Calculated results with some random noise added

Calculations on C on N's site next to a vacancy of O in Si2N2O (Cmc21) with approximate HSE (remark: at or just beyond a band edge in HSE06) yield a transition level above valence band (-2/-3) of 6.73 eV.

With approximate HSE, we obtain for a phosphorus–magnesium defect pair (PSi–MgSi) in quartz (SiO2) (P3221) (remark: the host may rearrange around Mg_Si–P_Si(+2); the host may rearrange around Mg_Si–P_Si(+1)) a transition level above valence band (+2/+1) of 0.36 eV.

With approximate HSE, we obtain for a magnesium-for-silicon substitution (MgSi) in β-Si3N4 a transition level above valence band (-1/-2) of 1.7 eV.

Calculations on a strontium–niobium defect pair (SrZr–NbZr) in monoclinic ZrO2 (P21/c) with approximate HSE (remark: the host may rearrange around Nb_Zr–Sr_Zr(+1)) yield a transition level above valence band (+1/-1) of 0.47 eV.

With approximate HSE, we obtain for a lanthanum–aluminum defect pair (LaHf–AlSi) in hafnon (HfSiO4) (remark: Al_Si–La_Hf can rearrange into a lower defect) a transition level above valence band (-1/-2) of 1.19 eV.

With approximate HSE, we obtain for a vacancy–titanium defect pair (VO–TiHf) in baddeleyite-type HfO2 a transition level above valence band (+1/0) of 4.3 eV.

Calculations on an oxygen–germanium defect pair (OC–GeC) in C (Fd-3m) with approximate HSE yield a transition level above valence band (0/-1) of 3.11 eV.

Calculations on a hydrogen–carbon defect pair (H_i–C_O) in sapphire (Al2O3) with approximate HSE (remark: C_O–H_i(+5) may not be converged; the host may rearrange around C_O–H_i(+5)) yield a transition level above valence band (+5/+3) of 0.62 eV.

Calculations on a gallium–zinc defect pair (Ga_i–Zn_Ga) in Ga1 N1 with approximate HSE (remark: Zn_Ga–Ga_i(+2) has rearranged away from the named sites; Zn_Ga–Ga_i(0) has rearranged away from the named sites) yield a transition level above valence band (+2/0) of 3.63 eV.

With approximate HSE, we obtain for a vacancy–tantalum defect pair (VHf–TaHf) in Hf1 O4 Zr1 (Pc) (an ordered alloy) (remark: Ta_Hf–v_Hf(-4) may not be converged) a transition level above valence band (-3/-4) of 4.99 eV.

Calculations on a germanium–calcium defect pair (GeAl–CaAl) in Al1 N1 with approximate HSE yield a transition level above valence band (+2/+1) of -0.67 eV.

Calculations on N on O's site next to N on O's site in cubic Sc2O3 (Ia-3) with approximate HSE yield a transition level above valence band (+2/+1) of 2.99 eV.

With approximate HSE, we obtain for a vacancy–oxygen defect pair (VB–ON) in h-BN (P63/mmc) a transition level above valence band (-1/-2) of 3.68 eV.

With approximate HSE, we obtain for O on P's site next to a vacancy of In in zinc-blende InP (F-43m) (remark: O_P–v_In can rearrange into a lower defect) a transition level above valence band (-1/-2) of 0.91 eV.

With approximate HSE, we obtain for a sulfur–carbon defect pair (SC–CSi) in 4H-SiC (P63mc) (remark: C_Si–S_C can rearrange into a lower defect) a transition level above valence band (+1/0) of 2.39 eV.

Calculations on Se on Si's site next to Se on Si's site in diamond cubic Si (Fd-3m) with approximate HSE yield a transition level above valence band (+1/0) of 1.59 eV.